Estimated by a model fitted to DFT

With estimated HSE06, we obtain for C at an interstitial site as a nearest neighbour of Ti at a site normally held by Si in 4H-SiC (remark: shallow levels aren't counted) a depth of the +2/+1 level below the CBM of 2.2 eV.

Calculations on a nearest-neighbor pair of a H atom at an interstitial site and Se substituting for O in polar orthorhombic HfO2 with ML-predicted HSE06 yield a binding energy (positive if they attract) (Se_O(+6) + H_i(+1) → Se_O–H_i(+7)) of -0.7 eV.

With ML-estimated HSE06, we obtain for calcium in place of one zirconium atom paired with a molybdenum atom occupying a zirconium site in monoclinic ZrO2 a complex binding energy for total charge 0 of 1.06 eV.

Calculations on the interstitial Co atom carrying total charge +2 in Al2O3 (θ-phase) with ML-r2SCAN yield a migration barrier of 0.47 eV.